{"formula": "HfSc2Al2Ir3Rh(101)", "sg": "No. 10", "xc": "ML-r²SCAN", "E_vac − EF [eV]": 3.89}
{"formula": "LiGaGeS4", "sg": "No. 82", "case": "S-site P (PS), defect formation energy minimized over growth conditions", "xc": "ML-r2SCAN with HSE06 band edges", "remark": "further charges may be stable", "ΔHf (EF = E_VBM + Eg/2) [eV]": 1.61}
{"formula": "Hf2CuP3(100)", "sg": "No. 115", "xc": "ML-r²SCAN", "surface energy [J m-2]": 1.36}
{"formula": "Os(0001) on Mo-ended Mo3Si(001) (A15 structure)", "xc": "ML-r2SCAN+rVV10", "remark": "this method failed a lab check", "separation work [J m-2]": 4.64}
{"formula": "Ca2Mg4NiSe7", "sg": "R-3m", "case": "Si on Ni's site", "xc": "ML-r2SCAN with HSE06 band edges", "remark": "further charges may be stable", "trap level Et − Ev (0/+) [eV]": 1.17}
{"formula": "SrF2", "sg": "No. 225", "case": "Sr vacancy diffusion, ion charge: 2, path: the easiest", "xc": "ML-r2SCAN on a learned potential's paths", "migration energy [eV]": 2.10}
{"formula": "InP(001) contacted by W5Si3", "xc": "ML-r2SCAN with HSE06 band edges", "remark": "this method failed a lab check", "electron Schottky barrier [eV]": 0.38}
{"formula": "ZrTaN", "sg": "P3m1", "case": "(01-11) surface", "xc": "ML-r²SCAN", "surface energy [J m-2]": 2.12}
{"formula": "Ti(Co) alloy at 750 K", "xc": "ML-r²SCAN", "free energy of solute segregation to grain boundaries [eV]": -0.66}
{"formula": "SrCr2O7", "sg": "P21", "case": "(001) surface", "xc": "ML-RPBE", "hydrogen adsorption energy calculated with the RPBE functional [eV]": -0.70}
{"formula": "AlSb0.4375As0.5625/MgTe0.375S0.625 heterojunction grown on GaSb(001)", "xc": "ML-HSE06 + SOC", "remark": "this method failed a lab check", "valence band offset of AlAs0.5625Sb0.4375 with respect to MgS0.625Te0.375 [eV]": 1.19}
{"formula": "enargite-type Cu3PSe4", "case": "Se-site H (HSe), defect formation energy minimized over growth conditions", "xc": "ML-r2SCAN with HSE06 band edges", "remark": "further charges may be stable", "ΔHf (EF = E_VBM + Eg/2) [eV]": 1.46}
{"formula": "Al0.5In0.5As/Ga0.5625Al0.4375Sb heterojunction grown on InP(001)", "xc": "ML-HSE06 + SOC", "remark": "this method failed a lab check", "valence band offset of In0.5Al0.5As with respect to Al0.4375Ga0.5625Sb [eV]": -0.98}
{"formula": "CaMg2VF8", "sg": "No. 65", "xc": "ML-r2SCAN+U and HSE06", "static dielectric constant ε0": 5.54}
{"formula": "β-Ga2O3(-201) contacted by Co2Si", "xc": "ML-r2SCAN with HSE06 band edges", "remark": "this method failed a lab check", "electron Schottky barrier [eV]": 0.10}
{"formula": "amorphous Ga43Sn26In22Zn9 oxide", "xc": "ML-r2SCAN+rVV10", "remark": "a learned potential made the glass", "formation energy E_f [eV per atom]": -1.85}